Estimates for ideal, clean interfaces

Formula & Theory & Remark & Work of separation [J/m²] \\
\hline
P63/mcm Ti5Si3(10-11) on P6/mmm MgB2(10-11) & ML-r2SCAN+rVV10 & - & 3.21 \\
TiN(100)/PtS(110) interface & ML-r2SCAN+rVV10 & this method failed a lab check: work of separation & 1.56 \\
Al(110)/CaP(101̄0) interface & ML-r2SCAN+rVV10 & this method failed a lab check: work of separation & 1.67 \\
Ti₃InN(100)/TmTl(100) interface & ML-r2SCAN+rVV10 & - & 2.68 \\
bcc W(100)/LaCuO₂(112̄0) interface & ML-r2SCAN+rVV10 & this method failed a lab check: work of separation & 2.38 \\
TiAl₃(001)/CuS(0001) interface & ML-r2SCAN+rVV10 & - & 2.84 \\
PdF₄(100)/MgB₉N(0001) interface & ML-r2SCAN+rVV10 & - & 5.66 \\
ScSi(111)/Cu₃Au(100) interface & ML-r2SCAN+rVV10 & - & 3.01 \\
C2 Ni5Ge3(100) on Fm-3m Cu(110) & ML-r2SCAN+rVV10 & - & 3.27 \\
Ir₂P(110)/SrAgP(101̄0) interface & ML-r2SCAN+rVV10 & this method failed a lab check: work of separation & 1.77 \\
Fm-3m Au(111) on Cmcm ZrTe5(021) & ML-r2SCAN+rVV10 & - & 0.91 \\
BaAgP(101̄0)/Ca₂PI(101̄4) interface & ML-r2SCAN+rVV10 & - & 0.93 \\